Compound; Symmetry; Theory; net spin moment [μB/atom]
BeTa48Ge15; P1; ML-DFT-r2SCAN; 0.000
SnScLa; I4/mmm; ML-DFT-r2SCAN; 0.365
BeNi4Mn2Ca2SiP4; I4/mmm; ML-DFT-r2SCAN; 0.000
SrNiC2O6; P1; ML-DFT-HSE06; 0.001